Estimated by a model fitted to DFT

| crystal | functional | remark | work of separation [J/m²] |
|---|---|---|---|
| film of titanium(III) oxide (0001) on CoGa3(111) | surrogate r2SCAN+rVV10 | - | 2.2 |
| film of LiZn(111) on zirconium digermanide (021) | surrogate r2SCAN+rVV10 | - | 1.6 |
| Cmcm ZrSi(001) on P-3m1 ZrS2(0001) | surrogate r2SCAN+rVV10 | this method failed a lab check: work of separation | 1.3 |
| P-3m1 PdTe2(0001) on P63/mmc MoS2(0001) | surrogate r2SCAN+rVV10 | this method failed a lab check: work of separation | 0.3 |
| film of NdHg(100) on tantalum carbide (100) | surrogate r2SCAN+rVV10 | - | 2.1 |
| film of neodymium antimonide (100) on ZrIr3(100) | surrogate r2SCAN+rVV10 | - | 3.1 |
| aluminum(001)/FeB-structured titanium monosilicide (110) stack | surrogate r2SCAN+rVV10 | this method has passed no lab check, and failed one on pairs that react | 2.2 |
| film of tantalum phosphide (001) on cubic copper(I) iodide (100) | surrogate r2SCAN+rVV10 | this method failed a lab check: work of separation | 2 |
| film of V3B2(100) on calcium selenide (100) | surrogate r2SCAN+rVV10 | this method failed a lab check: work of separation | 1.7 |
| film of Nb3Te4(10-10) on K3OI(100) | surrogate r2SCAN+rVV10 | this method failed a lab check: work of separation | 1.2 |
| C2/m TaSb2(10-1) on R-3m RbLaO2(0001) | surrogate r2SCAN+rVV10 | this method failed a lab check: work of separation | 0.4 |
| film of zirconium(10-11) on SrMg2As2(0001) | surrogate r2SCAN+rVV10 | this method failed a lab check: work of separation | 1.6 |
| film of HoRh(100) on cadmium cyanamide (01-12) | surrogate r2SCAN+rVV10 | this method failed a lab check: work of separation | 1.9 |
| film of titanium dioxide (101) (I41/amd) on trigonal lanthanum oxide (0001) | surrogate r2SCAN+rVV10 | - | 1.7 |
| Cmc21 Mg2PN3(100) on I4122 CdAs2(110) | surrogate r2SCAN+rVV10 | - | 0.9 |
| film of potassium lutetium sulfide (0001) on TlErS2(0001) | surrogate r2SCAN+rVV10 | - | 0.8 |
| film of niobium tetratelluride (100) on erbium antimonide (100) | surrogate r2SCAN+rVV10 | - | 0.6 |
| I41/amd Mo2N(001) on P-4m2 CdZnTe2(100) [zincblende (110)] | surrogate r2SCAN+rVV10 | this method failed a lab check: work of separation | 1.6 |
| film of Nb4O5(201) on zirconium diselenide (0001) | surrogate r2SCAN+rVV10 | this method failed a lab check: work of separation | 0.7 |
| film of zirconium molybdate (20-1) on Rb2Se3(110) | surrogate r2SCAN+rVV10 | - | 0.7 |
| film of hafnium dihydride (101) on La4Ti3O12(10-14) | surrogate r2SCAN+rVV10 | this method failed a lab check: work of separation | 1.4 |
| film of ZrMo2(110) on yttrium orthoaluminate (100) | surrogate r2SCAN+rVV10 | this method failed a lab check: work of separation | 2.3 |
| film of tungsten monoboride (112) on cesium hydride (100) | surrogate r2SCAN+rVV10 | this method failed a lab check: work of separation | 1.4 |
| film of cesium lead chloride (100) on tetragonal zirconia(001) | surrogate r2SCAN+rVV10 | - | 0.4 |
| film of barium telluride (100) on silica(001) (I-42d) | surrogate r2SCAN+rVV10 | - | 1.6 |
| film of tantalum arsenide (001) on lithium(100) | surrogate r2SCAN+rVV10 | - | 1.4 |
| Fm-3m Ag(111) on C2/c Ta2O5(100) | surrogate r2SCAN+rVV10 | this method failed a lab check: work of separation | 0.7 |
| Pa-3 PdAs2(110) on Pm-3m Ni3Si(110) | surrogate r2SCAN+rVV10 | - | 3.3 |
| film of Ta2AlC(0001) on calcium hydride (001) | surrogate r2SCAN+rVV10 | this method failed a lab check: work of separation | 1.8 |
| I4/mcm CuAl2(110) on Pm-3m TiRu(100) | surrogate r2SCAN+rVV10 | - | 5 |
| Im-3m Cr(110) on I4/m Hf5Te4(110) | surrogate r2SCAN+rVV10 | - | 2 |
| P-421c Pd4S(100) on P-43m Cu3TaSe4(110) | surrogate r2SCAN+rVV10 | this method failed a lab check: work of separation | 1.5 |